Surrogate-model predictions

P-3m1 PtTe2(0001) on P21/m Ir4Si5(10-1) | estimated r2SCAN+rVV10 | ideal work of separation 1.07 J/m2